Estimated by a model fitted to DFT

Compound  Method  Remark  Separation work [J/m²]
LiAlSi(110) on top of CaCl2(010)  ML-r2SCAN+rVV10  -  0.9
Pm-3m NiAl(110) on P-6m2 LiPd(0001)  ML-r2SCAN+rVV10  -  3
SnSe(100) (Pnma) on top of RbHoSe2(10-11)  ML-r2SCAN+rVV10  -  0.3
Cu2ZnSnS4(100) on top of Ta3N5(110)  ML-r2SCAN+rVV10  -  0.8
MnO2(101) on top of BiNbO4(110)  ML-r2SCAN+rVV10  -  1.6
Ru(0001) on top of SnO2(100)  ML-r2SCAN+rVV10  this method failed a lab check: work of separation  2.1
Fm-3m Co(110) on Fd-3m NdMg2(111)  ML-r2SCAN+rVV10  -  3.2
Fm-3m Co2FeAl(100) on R32 Ni3Se2(10-11)  ML-r2SCAN+rVV10  -  2.4
Mg(0001) on top of KLaTe2(11-20)  ML-r2SCAN+rVV10  this method failed a lab check: work of separation  0.5
CuAl(001) on top of NbRuSb(100)  ML-r2SCAN+rVV10  this method failed a lab check: work of separation  2.7
Fm-3m PbS(110) on P63/mmc LiO(11-20)  ML-r2SCAN+rVV10  -  0.8
Mo3Si(100) on top of Zr3Ge(100)  ML-r2SCAN+rVV10  -  4.1